Properties predicted by machine learning (not simulated directly).

When Pb on Bi's site in CaBi6V4O20 (P-1) (in the growth that favours it most) is calculated with ML-r2SCAN with HSE06 band edges (remark: further charges may be stable), the E_form (EF at midgap) is 0.23 eV.
We ran ML-r2SCAN with HSE06 band edges on substitutional magnesium on the scandium site (MgSc) in In3ScP4 (P-43m) (at the allowed chemical potentials that minimize its formation energy) (remark: further charges may be stable) and found that its E_form (EF at midgap) is 0.20 eV.
When substitutional tungsten on the tantalum site (WTa) in Ca2ScTaO6 (Fm-3m) (at the allowed chemical potentials that minimize its formation energy) is calculated with ML-r2SCAN with HSE06 band edges (remark: further charges may be stable), the E_form (EF at midgap) is -0.62 eV.
When substitutional indium on the silicon site (InSi) in carborundum (P3m1) is calculated with an ML model of the study of a defect (r2SCAN, against HSE06's band edges) (remark: further charges may be stable), the E_f(defect) at EF = (EV + EC)/2 for the most favorable chemical potentials is 3.38 eV.
We ran ML-r2SCAN+rVV10 with HSE06 band edges on substitutional sulfur on the arsenic site (SAs) in BaGe2As2 (P42mc) (at the allowed chemical potentials that minimize its formation energy) (remark: further charges may be stable) and found that its E_form (EF at midgap) is 1.38 eV.
When Hf on Al's site in AlN (P63mc) (in the growth that favours it most) is calculated with ML-r2SCAN with HSE06 band edges (remark: further charges may be stable), the E_form (EF at midgap) is 0.95 eV.
When substitutional boron on the germanium site (BGe) in CdZnGe2P4 (I-4) is calculated with an ML model of the study of a defect (r2SCAN, against HSE06's band edges) (remark: further charges may be stable), the E_f(defect) at EF = (EV + EC)/2 for the most favorable chemical potentials is 0.96 eV.
We ran an ML model of the study of a defect (r2SCAN+rVV10, against HSE06's band edges) on an interstitial hydrogen atom (H_i) in AgAu2TaSe4 (P-42m) (remark: further charges may be stable) and found that its E_f(defect) at EF = (EV + EC)/2 for the most favorable chemical potentials is 1.76 eV.
When substitutional copper on the lithium site (CuLi) in Na2LiAs (P63/mmc) (at the allowed chemical potentials that minimize its formation energy) is calculated with ML-r2SCAN with HSE06 band edges (remark: further charges may be stable), the E_form (EF at midgap) is 0.41 eV.
We ran ML-r2SCAN with HSE06 band edges on interstitial O in ZnBe3O4 (Pmn21) (in the growth that favours it most) (remark: further charges may be stable) and found that its E_form (EF at midgap) is 3.93 eV.
We ran ML-r2SCAN with HSE06 band edges on substitutional terbium on the lanthanum site (TbLa) in La2Cu2O2TeS (P4mm) (at the allowed chemical potentials that minimize its formation energy) (remark: further charges may be stable) and found that its E_form (EF at midgap) is 0.12 eV.
We ran ML-r2SCAN+rVV10 with HSE06 band edges on substitutional aluminum on the silicon site (AlSi) in Cu2BeSiTe4 (I-42m) (at the allowed chemical potentials that minimize its formation energy) (remark: further charges may be stable) and found that its E_form (EF at midgap) is -0.13 eV.
When an interstitial arsenic atom (As_i) in Sn5W8O22 (P63/m) (at the allowed chemical potentials that minimize its formation energy) is calculated with ML-r2SCAN with HSE06 band edges (remark: further charges may be stable), the E_form (EF at midgap) is 2.23 eV.
We ran ML-r2SCAN+rVV10 with HSE06 band edges on substitutional nitrogen on the selenium site (NSe) in CsTbZnSe3 (Cmcm) (at the allowed chemical potentials that minimize its formation energy) (remark: further charges may be stable) and found that its E_form (EF at midgap) is 1.40 eV.
We ran ML-r2SCAN+rVV10 with HSE06 band edges on antisite gallium on the indium sublattice (GaIn) in InGa3Sb4 (P-43m) (at the allowed chemical potentials that minimize its formation energy) (remark: further charges may be stable) and found that its E_form (EF at midgap) is -0.06 eV.
When substitutional fluorine on the oxygen site (FO) in RaSrMgWO6 (F-43m) (at the allowed chemical potentials that minimize its formation energy) is calculated with ML-r2SCAN with HSE06 band edges (remark: further charges may be stable), the E_form (EF at midgap) is -0.57 eV.